Approximate values from a learned model

body-centered cubic Li(110) deposited on orthorhombic Bi2TeO6(010) by ML-r²SCAN+rVV10 with HSE06 band edges (remark: this method failed a lab check) -> electron barrier 0.1 eV
P63/mmc Co(0001) on I4/mmm Ba2HfS4(001) by ML-r²SCAN+rVV10 with HSE06 band edges (remark: this method failed a lab check) -> electron barrier -0.7 eV
cubic Ir(100) deposited on chalcopyrite CuBS2(110) by ML-r²SCAN+rVV10 with HSE06 band edges (remark: this method failed a lab check) -> electron barrier 1.4 eV
I4/mcm Mo2B(001) on I-42d AgGaS2(101) by ML-r²SCAN+rVV10 with HSE06 band edges (remark: this method failed a lab check) -> electron barrier 0.7 eV
hexagonal YGa2(10-11) deposited on tetragonal AgIn5Se8(001) by ML-r²SCAN+rVV10 with HSE06 band edges (remark: this method failed a lab check) -> electron barrier 0.3 eV
hexagonal Nb4AlC3(0001) deposited on cubic C(110), coincidence cell 2 by ML-r²SCAN+rVV10 with HSE06 band edges (remark: this method failed a lab check) -> electron barrier 4.5 eV
cubic MgAu(111) deposited on NaCl-type NaI(100), coincidence cell 2 by ML-r²SCAN+rVV10 with HSE06 band edges (remark: this method failed a lab check) -> electron barrier 1.8 eV
face-centered cubic Rh(111) deposited on rhombohedral KBrO3(11-20) by ML-r²SCAN+rVV10 with HSE06 band edges (remark: this method failed a lab check) -> electron barrier 1.7 eV
tetragonal TiAl3(112) deposited on cubic SrTe(100) by ML-r²SCAN+rVV10 with HSE06 band edges (remark: this method failed a lab check) -> electron barrier 0.6 eV
α-Tl(0001) deposited on cubic perovskite KTaO3(110) by ML-r²SCAN+rVV10 with HSE06 band edges (remark: this method failed a lab check) -> electron barrier -0.2 eV
hexagonal NbN(10-10) deposited on cubic GaSb(100) by ML-r²SCAN+rVV10 with HSE06 band edges (remark: this method failed a lab check) -> electron barrier 0.8 eV
cubic LaB6(111) deposited on orthorhombic perovskite YScO3(100), coincidence cell 2 by ML-r²SCAN+rVV10 with HSE06 band edges (remark: this method failed a lab check) -> electron barrier 2.3 eV
I4/mmm SrGa4(101) on P4mm BaTiO3(110) by ML-r²SCAN+rVV10 with HSE06 band edges (remark: this method failed a lab check) -> electron barrier 0.0 eV
cubic ZrN(100) deposited on orthorhombic BaCl2(101) by ML-r²SCAN+rVV10 with HSE06 band edges (remark: this method failed a lab check) -> electron barrier 0.8 eV
B2 NdZn(100) deposited on tetragonal TeO2(101) by ML-r²SCAN+rVV10 with HSE06 band edges (remark: this method failed a lab check; 4f levels left out) -> electron barrier 1.1 eV
monoclinic NbTe2(10-1) deposited on cubic BaSnO3(100), coincidence cell 3 by ML-r²SCAN+rVV10 with HSE06 band edges (remark: this method failed a lab check) -> electron barrier 0.5 eV
P63/mmc WB2(10-12) on Pnma BaH2(100) by ML-r²SCAN+rVV10 with HSE06 band edges (remark: this method failed a lab check) -> electron barrier 1.6 eV
rock-salt NbN(100) deposited on h-YInO3(10-10) by ML-r²SCAN+rVV10 with HSE06 band edges (remark: this method failed a lab check) -> electron barrier 0.2 eV
ζ-Fe2N-type V2C(110) deposited on t-HfO2(101) by ML-r²SCAN+rVV10 with HSE06 band edges (remark: this method failed a lab check) -> electron barrier 1.8 eV
Im-3m Mo(100) on P4mm PbTiO3(100) by ML-r²SCAN+rVV10 with HSE06 band edges (remark: this method failed a lab check) -> electron barrier 0.4 eV
P63/mmc Ti(0001) on C2/m As2Te3(001) by ML-r²SCAN+rVV10 with HSE06 band edges (remark: this method failed a lab check) -> electron barrier 0.0 eV
P42/mnm TaO2(100) on I41/a CuZnF4(112) by ML-r²SCAN+rVV10 with HSE06 band edges (remark: this method failed a lab check) -> electron barrier 0.9 eV
B2 NdZn(100) deposited on monoclinic SrAl4O7(110), coincidence cell 2 by ML-r²SCAN+rVV10 with HSE06 band edges (remark: this method failed a lab check; 4f levels left out) -> electron barrier 0.9 eV
cubic HfRu(110) deposited on monoclinic La2SiO5(010) by ML-r²SCAN+rVV10 with HSE06 band edges (remark: this method failed a lab check) -> electron barrier 1.9 eV
face-centered cubic Al(100) deposited on orthorhombic BaZnOS(010) by ML-r²SCAN+rVV10 with HSE06 band edges (remark: this method failed a lab check) -> electron barrier 0.6 eV
hexagonal BaAg5(0001) deposited on monoclinic CaGa4O7(110) by ML-r²SCAN+rVV10 with HSE06 band edges (remark: this method failed a lab check) -> electron barrier 0.8 eV
hexagonal YSi2(10-10) deposited on tetragonal CuAlSe2(110) by ML-r²SCAN+rVV10 with HSE06 band edges (remark: this method failed a lab check) -> electron barrier 1.2 eV
monoclinic Hf2Te(100) deposited on orthorhombic BaZnF4(010), coincidence cell 2 by ML-r²SCAN+rVV10 with HSE06 band edges (remark: this method failed a lab check) -> electron barrier 0.7 eV
Pm-3m NbIr3(110) on I-42d MgGeP2(110) by ML-r²SCAN+rVV10 with HSE06 band edges (remark: this method failed a lab check) -> electron barrier 1.0 eV
I4/mcm Ta2Si(101) on R-3m LaCuO2(01-12) by ML-r²SCAN+rVV10 with HSE06 band edges (remark: this method failed a lab check) -> electron barrier 1.2 eV
hexagonal MoP(0001) deposited on POF(001) (P4/nmm) by ML-r²SCAN+rVV10 with HSE06 band edges (remark: this method failed a lab check) -> electron barrier 2.3 eV
Fddd TiSi2(001) on Fm-3m Xe(111) by ML-r²SCAN+rVV10 with HSE06 band edges (remark: this method failed a lab check) -> electron barrier 2.4 eV